Estimates, from a fitted model

# ML-estimated bandgap [electron volts]
GdV4Co3O15 | 1.9
Sr3N2 | 1.0
TeMo3S7Cl6 | 1.7
K2CaTa2O7 | 4.0
Ga1.7Cu0.47S2.53 | 2.5
TbCr0.96Ga0.04O3 | 3.2
Ba0.8Eu0.2Ga2Te4 | 1.2
Ta2Pt2O7 [Fd-3m] | 1.7
RuSi0.43Ge0.57 | 0.19
YRbW2O6 | 0.8
Zn1.1Ga1.8Ge0.095Si0.005O4 | 4.5
Bi2Se2.97S0.03 | 0.35
NiTa2P2O11 | 4.0
Ag2Ba2MnO2Se2 | 1.3
KInSnO4 | 3.4
Li2EuNbAgSe5 | 1.6
PtTe8Pb5 | 0.25
Al0.26In0.74N | 1.8
KGaS2 | 3.7
Hg5GaInS8 | 1.8
Sr3Se3ClAs8 | 1.5
Na2Zn(SiSe3)2 | 3.0
Fe3ClO8 | 2.4
P0.9N0.1 | 0.9